Estimates, from a fitted model

Columns: ML-estimated refractive index; ML-estimated volume per atom [Å³/atom]
Gd0.2Sm0.8ScO3 (gadolinium samarium scandium oxide) = 2.1, 12.8
N2H8MgF4 = 1.4, 7.9
Ga0.95Al0.05As = 3.4, 23
Li4N4 (lithium nitride) = 1.8, 9.3
Mo2Fe3NdAs8O26 = 2.0, 14.2
Al2Ba3Ge3O12 = 1.7, 14.8
NiRbPO4 = 1.6, 14.5
Na0.98Fe0.09Co0.91O2 = 2.3, 9.7
O10Tl5YbZn = 2.4, 14.2
KBPb3O8 = 2.2, 14.6
AgCoGeBF10 = 1.4, 13.0
Mn3Cr2Pt3O12 = 2.6, 11.0
HgSe0.44S0.56 = 2.8, 26
rhombohedral AgSnN (silver tin nitride) [R3m, #160] = 3.2, 18.4
cadmium nitride (Cd3N2) = 3.0, 15.5
cubic Ga0.92In0.08P (gallium indium phosphide) [F-43m, #216] = 3.1, 21
BaGa2Te4 = 2.8, 35
CaH2IrO5Zn = 1.9, 10.3
CrSeO6 = 1.9, 14.5
Y2TiNiSe6 (yttrium titanium nickel selenide) = 3.1, 22
K2CaNb2Si5O17 = 1.7, 14.2
O4SnZr [I41/amd] = 2.1, 12.3
CaH2CBrO3 = 1.7, 12.5
Cs2B2P4PbO15 = 1.6, 15.1